Compound, Symmetry, Case, Functional, Remark, Result
LiZnF3, #188, -, ML-DFT (r2SCAN), -, effective mass of electrons 0.58 m0
CaSO4, Pnma, interstitial Ca, ML-hybrid DFT (HSE06), further charges may be stable, ε(1+/0) − E_v 5.26 eV
interface between Pd(001) and Fe2P-type Pd2Si(0001), -, -, ML-r2SCAN+rVV10, this method failed a lab check, interfacial work of separation 3.54 J/m^2
monolayer HfSe2 on Al(111), -, -, ML-r2SCAN+rVV10 with HSE06 band edges, this method failed a lab check, n-type SBH 0.21 eV